Estimated by a model fitted to DFT

| crystal | method | remark | work of separation [J/m²] |
|---|---|---|---|
| trigonal Zr$_5$Te$_6$(11$\bar{2}$0)/rhombohedral RbSmS$_2$(0001) stack | surrogate r²SCAN+rVV10 | this method failed a lab check: work of separation | 0.34 |
| Pnma Co2Si(100) on P63/mmc AuSn(10-11) | surrogate r²SCAN+rVV10 | - | 2.96 |
| tetragonal strontium disulfide (112)/tetragonal InGaP$_2$(001) [zincblende (100)] stack | surrogate r²SCAN+rVV10 | - | 0.94 |
| L10 NbIr(101)/rhombohedral KErTe$_2$(10$\bar{1}$4) stack | surrogate r²SCAN+rVV10 | this method failed a lab check: work of separation | 1.58 |
| rhombohedral trifluoride-type aluminum fluoride (10$\bar{1}$0) with a bismuth(0001) overlayer | surrogate r²SCAN+rVV10 | this method failed a lab check: a work of adhesion's change between two substrates | 0.17 |
| cubic LaPd$_3$(110)/rhombohedral PdCoO$_2$(01$\bar{1}$2) stack | surrogate r²SCAN+rVV10 | - | 2.65 |
| I41md NbP(101) on Pm-3m LaPd3(100) | surrogate r²SCAN+rVV10 | - | 3.41 |
| B2 HoRh(110)/hexagonal boron nitride (0001) stack | surrogate r²SCAN+rVV10 | this method failed a lab check: work of separation | 0.53 |